Machine-learning estimates, not calculations

crystal	space group	case	functional	remark	result
wurtzite AlN	P63mc	Si on Al's site next to interstitial vanadium (V, which isn't a vacancy)	estimated HSE06	shallow levels aren't counted	transition level above valence band (0/-1) 5.2 eV
α-Al2O3	-	substitutional carbon on the aluminum site neighboring substitutional scandium on the aluminum site	surrogate HSE06	shallow levels aren't counted	transition level above valence band (+3/+2) 0.21 eV
rutile SnO2	P42/mnm	substitutional iron on the tin site neighboring tin on the oxygen site	estimated HSE06	-	binding energy (positive if they attract) (Fe_Sn(0) + Sn_O(+2) → Fe_Sn–Sn_O(+2)) 1.67 eV
monoclinic HfO2	P21/c	interstitial beryllium neighboring interstitial lithium	ML-HSE06	shallow levels aren't counted	transition level below conduction band (+3/+1) 1.62 eV
h-BN	P63/mmc	substitutional hafnium on the boron site neighboring nitrogen on the boron site	ML-HSE06	shallow levels aren't counted	transition level above valence band (+2/+1) 0.73 eV
bixbyite In2O3	Ia-3	As_i diffusion, charge state +1	ML-r2SCAN	-	migration barrier 1.24 eV
3C-GaP	-	substitutional copper on the gallium site neighboring interstitial chromium	ML-HSE06	-	binding energy (positive if they attract) (Cu_Ga(-1) + Cr_i(+1) → Cu_Ga–Cr_i(0)) 1.55 eV
diamond-cubic C	Fd-3m	diffusion of the Te_C-V_C complex, charge state -2	surrogate HSE06	-	migration barrier 9.98 eV
cubic ZnTe	F-43m	substitutional hafnium on the zinc site neighboring interstitial nickel	surrogate HSE06	-	binding energy (positive if they attract) (between neutral defects) 0.33 eV
zinc-blende ZnSe	-	substitutional carbon on the selenium site neighboring a selenium vacancy	estimated HSE06	-	binding energy (positive if they attract) (C_Se(0) + v_Se(+2) → C_Se–v_Se(+2)) 0.5 eV
sinoite (Si2N2O)	-	substitutional hafnium on the silicon site neighboring interstitial lithium	ML-HSE06	shallow levels aren't counted	transition level above valence band (+1/-1) 4.64 eV
zinc-blende Si0.5Ge0.5	-	substitutional selenium on the germanium site neighboring interstitial copper, an ordered alloy	ML-estimated HSE06	-	binding energy (positive if they attract) (Fermi level at mid-gap) 0.48 eV
β-Si3N4	P63/m	Al on Si's site next to Te on N's site	ML-estimated HSE06	-	binding energy (positive if they attract) (Al_Si(-1) + Te_N(-1) → Al_Si–Te_N(-2)) -0.21 eV
alpha-quartz SiO2	P3221	substitutional carbon on the silicon site neighboring substitutional zinc on the silicon site	ML-predicted HSE06	shallow levels aren't counted	transition level above valence band (0/-1) 1.94 eV
zinc-blende GaSb	F-43m	C on Sb's site next to Na on Ga's site	ML-estimated HSE06	-	binding energy (positive if they attract) (between neutral defects) 0.51 eV
zincite (ZnO)	-	substitutional silver on the zinc site neighboring substitutional lanthanum on the zinc site	surrogate HSE06	-	binding energy (positive if they attract) (Ag_Zn(-1) + La_Zn(+1) → Ag_Zn–La_Zn(0)) 0.54 eV
HfSiO4	I41/amd	Al on Si's site next to Ba on Hf's site	ML-predicted HSE06	-	binding energy (positive if they attract) (between neutral defects) 0.58 eV
baddeleyite (ZrO2)	-	substitutional calcium on the zirconium site neighboring an oxygen self-interstitial	estimated HSE06	-	binding energy (positive if they attract) (between neutral defects) 1.4 eV
2H-WSe2	P63/mmc	Re on W's site next to Re on W's site	ML-HSE06	-	binding energy (positive if they attract) (Fermi level at mid-gap) -0.24 eV
monoclinic InGaZnO4	P2/m	substitutional arsenic on the indium site neighboring substitutional scandium on the gallium site, an ordered alloy	ML-predicted HSE06	-	binding energy (positive if they attract) (As_In(+2) + Sc_Ga(0) → As_In–Sc_Ga(+2)) 0.15 eV
wurtzite GaN	P63mc	substitutional yttrium on the gallium site neighboring interstitial iron	ML-predicted HSE06	-	binding energy (positive if they attract) (Y_Ga(0) + Fe_i(0) → Y_Ga–Fe_i(0)) 0.29 eV
4H-SiC	-	substitutional vanadium on the silicon site neighboring interstitial iron	ML-predicted HSE06	shallow levels aren't counted	transition level above valence band (+2/+1) 0.45 eV
tetragonal SrTiO3	I4/mcm	Mo_i diffusion, charge state +2	ML-estimated r2SCAN	-	migration barrier 1.72 eV
ZrSiO4	I41/amd	In migration by the interstitial mechanism, zircon-type, charge +1	ML-estimated r2SCAN	-	migration barrier 0.16 eV
rock-salt TiN	Fm-3m	diffusion of the Sc_N-V_N complex	estimated r2SCAN	-	migration barrier 3.68 eV
β-Ga2O3	C2/m	In on Ga's site next to interstitial Be	surrogate HSE06	shallow levels aren't counted	transition level above valence band (+2/0) 3.99 eV
HfZrO4	Pc	Ge on Hf's site next to Mg on Zr's site, an ordered alloy	surrogate HSE06	-	binding energy (positive if they attract) (Ge_Hf(0) + Mg_Zr(-2) → Ge_Hf–Mg_Zr(-2)) 0.27 eV
hexagonal La2O3	-	substitutional cadmium on the lanthanum site neighboring substitutional tungsten on the lanthanum site	ML-HSE06	shallow levels aren't counted	transition level above valence band (-1/-2) 4.6 eV
rutile GeO2	P42/mnm	Lu on Ge's site next to Nb on Ge's site	ML-estimated HSE06	shallow levels aren't counted	transition level above valence band (+1/0) 0.3 eV
diamond cubic Si	Fd-3m	Zn on Si's site next to interstitial Mn	surrogate HSE06	shallow levels aren't counted	transition level above valence band (0/-1) 1.13 eV
zinc-blende AlAs	F-43m	diffusion of the Zr_Al-V_Al complex, charge state -2	ML-predicted HSE06	-	migration barrier 2.09 eV
CuAu-I ordered In0.5Ga0.5As	P-4m2	substitutional boron on the gallium site neighboring substitutional phosphorus on the gallium site, an ordered alloy	ML-predicted HSE06	-	binding energy (positive if they attract) (Fermi level at the valence band's top) -0.04 eV